Machine-learning estimates, not calculations

Calculations on Al(111) [Fm-3m] on K$_2$SO$_4$(100) [Pnma] with ML-r2SCAN+rVV10 (remark: this method failed a lab check: work of separation) yield a work per unit area to separate the interface into two free surfaces of 0.3 J/m2. Calculations on Fm-3m CoSi2(111) on Pm-3m Ti3InN(111) with ML-r2SCAN+rVV10 yield a work per unit area to separate the interface into two free surfaces of 3.6 J/m2. With ML-r2SCAN+rVV10, we obtain for MnAl(001) [P4/mmm] on ZrO$_2$(110) [Pca2$_1$] (remark: this method failed a lab check: work of separation) a work per unit area to separate the interface into two free surfaces of 1.9 J/m2. Calculations on SrMg$_2$Sb$_2$(0001) [P-3m1] on CuAlS$_2$(101) [I-42d] with ML-r2SCAN+rVV10 yield a work per unit area to separate the interface into two free surfaces of 0.7 J/m2. Calculations on V$_3$Sb(110) [Pm-3n] on Mo$_3$Te$_4$(11-20) [R-3] with ML-r2SCAN+rVV10 yield a work per unit area to separate the interface into two free surfaces of 3 J/m2. Calculations on Ti$_2$Se(010) [Pnnm] on HfTe$_2$(0001) [P-3m1] with ML-r2SCAN+rVV10 yield a work per unit area to separate the interface into two free surfaces of 1.1 J/m2. With ML-r2SCAN+rVV10, we obtain for a film of Ni(111) on zircon-type ScPO$_4$(100) (remark: this method failed a lab check: a work of adhesion's change between two substrates) a reversible work per unit area to separate the interface into two free surfaces of 0.9 J/m2. With ML-r2SCAN+rVV10, we obtain for SrHfO$_3$(010) [Pnma] on CsPbCl$_3$(100) [Pm-3m] a work per unit area to separate the interface into two free surfaces of 1.1 J/m2. Calculations on Ni$_3$N(10-11) [P6$_3$22] on Ni(111) [Fm-3m] with ML-r2SCAN+rVV10 yield a work per unit area to separate the interface into two free surfaces of 3.9 J/m2. With ML-r2SCAN+rVV10, we obtain for CrO$_2$(101) [P4$_2$/mnm] on Mg$_4$Nb$_2$O$_9$(0001) [P-3c1] (remark: this method failed a lab check: work of separation) a work per unit area to separate the interface into two free surfaces of 1.2 J/m2. With ML-r2SCAN+rVV10, we obtain for AlGaN$_2$(100) [Pmc2$_1$] [wurtzite (11-20)] on K$_2$S$_3$(010) [Cmc2$_1$] a work per unit area to separate the interface into two free surfaces of 0.9 J/m2. With ML-r2SCAN+rVV10, we obtain for HgPo(100) [Fm-3m] on Ta$_2$AlC(0001) [P6$_3$/mmc] a work per unit area to separate the interface into two free surfaces of 3.1 J/m2.